PtYSi [Pnma], V$_{Y}^{0}$, Y-rich by ML-r2SCAN meta-GGA -> defect formation enthalpy ΔH$_f$ 4.04 eV
Zr3Ni3C [Fd-3m], neutral C vacancy, C-rich by ML-r2SCAN meta-GGA -> defect formation enthalpy ΔH$_f$ 1.69 eV
AlCdAuTe$_3$ [P$\bar{1}$], V$_{Te}^{0}$, Te-rich by ML-r²SCAN+rVV10 -> defect formation enthalpy ΔH$_f$ 1.77 eV
zirconium monosilicide [Pnma], V$_{Si}^{0}$, Si-rich by ML-r2SCAN meta-GGA -> defect formation enthalpy ΔH$_f$ 2.99 eV
Tl$_2$HgS [R3m], V$_{Tl}^{0}$, Tl-rich by ML-r2SCAN meta-GGA -> defect formation enthalpy ΔH$_f$ 0.83 eV
1:2 ordered perovskite barium magnesium niobium oxide, V$_{Ba}^{0}$, Ba-rich by ML-r2SCAN meta-GGA -> defect formation enthalpy ΔH$_f$ 9.97 eV
Li$_2$BaTe$_2$ [Pnma], V$_{Ba}^{0}$, Ba-rich by ML-r²SCAN+rVV10 -> defect formation enthalpy ΔH$_f$ 5.90 eV
iron(III) titanate [Cmc2$_1$], V$_{O}^{0}$, O-rich by ML-r²SCAN+U -> defect formation enthalpy ΔH$_f$ 3.97 eV
HoTlF$_4$ [C2/c], V$_{Tl}^{0}$, Tl-rich by ML-r2SCAN meta-GGA -> defect formation enthalpy ΔH$_f$ 3.19 eV
Al$_2$SbAs [I$\bar{4}$2d], V$_{Al}^{0}$, Al-rich by ML-r²SCAN+rVV10 -> defect formation enthalpy ΔH$_f$ 3.66 eV
Bi$_2$Ca$_2$O$_5$ [Ima2], V$_{Ca}^{0}$, Ca-rich by ML-r2SCAN meta-GGA -> defect formation enthalpy ΔH$_f$ 7.57 eV
RhYB$_6$ [P4/mmm], V$_{B}^{0}$, B-rich by ML-r2SCAN meta-GGA -> defect formation enthalpy ΔH$_f$ 1.26 eV
V$_{24}$Sc$_4$Hf$_3$N$_{31}$ [R3], v$_{N}^{0}$, N-rich by ML-r2SCAN meta-GGA -> defect formation enthalpy ΔH$_f$ 1.24 eV
La2NdTiGa2O9 [C2/c], neutral O vacancy, O-rich by ML-r2SCAN meta-GGA -> defect formation enthalpy ΔH$_f$ 5.26 eV
Sn$_2$Zr$_6$O [Fm$\bar{3}$m], V$_{O}^{0}$, O-rich by ML-r²SCAN+U -> defect formation enthalpy ΔH$_f$ 5.75 eV
SnAs4O12 [P212121], neutral As vacancy, As-rich by ML-r2SCAN meta-GGA -> defect formation enthalpy ΔH$_f$ 8.27 eV